Machine-learning estimates, not calculations

{"formula": "orthorhombic Pt3Ge2 (001) on enargite-type Cu3PSe4 (010)", "xc": "surrogate r2SCAN+rVV10", "remark": "this method failed a lab check: work of separation", "interfacial work of separation [J/m2]": 0.81}
{"formula": "TiSi2 (021) [Cmcm] on rhombohedral MoB2 (01-12)", "xc": "surrogate r2SCAN+rVV10", "interfacial work of separation [J/m2]": 2.89}
{"formula": "fcc Co (111) on hexagonal Hf2S (0001)", "xc": "surrogate r2SCAN+rVV10", "interfacial work of separation [J/m2]": 4.5}
{"formula": "R-3 MnTiO3(01-12) on Pm-3m TlCl(100)", "xc": "surrogate r2SCAN+rVV10", "interfacial work of separation [J/m2]": 0.38}